Within ML-r2SCAN meta-GGA, amorphous Si44Hf32La24 oxide (remark: a learned potential made the glass) is found to have a static dielectric constant of 12.4.
Within ML-r2SCAN meta-GGA, amorphous Y0.78H0.22 (density 2.129 g/cm³) (remark: a learned potential made the glass) is found to have a static dielectric constant of 15.5.
amorphous Si52Co44Y4 oxynitride with 50% N was studied in ML-r2SCAN meta-GGA (remark: a learned potential made the glass), where its static dielectric constant equals 10.4.
Within ML-r2SCAN meta-GGA, amorphous Ta0.82Ti0.18O2.41 (remark: a learned potential made the glass) is found to have a static dielectric constant of 20.6.
Within ML-r2SCAN meta-GGA, amorphous Ga71Al20La9 oxide (remark: a learned potential made the glass) is found to have a static dielectric constant of 12.0.
Within ML-r2SCAN meta-GGA, amorphous Al0.66Hf0.29Nb0.05O1.695 (remark: a learned potential made the glass) is found to have a static dielectric constant of 12.5.
Within ML-r2SCAN meta-GGA, amorphous Hf0.51La0.3Ti0.13Si0.06O1.85 (remark: a learned potential made the glass) is found to have a static dielectric constant of 20.5.
Within ML-r2SCAN meta-GGA, amorphous Si57B43 oxynitride with 37% N (remark: a learned potential made the glass) is found to have a static dielectric constant of 4.70.